GeLi₂MnSe₄ in Pmn2₁, Vac_{Se} center, at the allowed chemical potentials that minimize its formation energy | ML-r²SCAN with HSE06 band edges (remark: further charges may be stable) | formation energy with Fermi level in mid gap 1.69 eV
magnesium orthosilicate in Pnma, Cl_{O} center, at the allowed chemical potentials that minimize its formation energy | ML-r²SCAN with HSE06 band edges (remark: further charges may be stable) | formation energy with Fermi level in mid gap 1.70 eV
CuSTeY in R3̄m, F_{S} center | an ML model of the study of a defect (r²SCAN, against HSE06's band edges) (remark: further charges may be stable) | defect's formation energy in mid-gap, under the growth that favours it 1.88 eV
As₄SiSnZn₂ in I4̄, Co_{Zn} center, at the allowed chemical potentials that minimize its formation energy | ML-r²SCAN with HSE06 band edges (remark: further charges may be stable) | formation energy with Fermi level in mid gap 1.01 eV